Q: What does ML-r²SCAN with HSE06's shift give for glassy Sc25Al20.5O27.3N27.3 (remark: a learned potential made the glass; this method failed a lab check)?
A: The predicted Eg (Tauc) is 3.75 eV.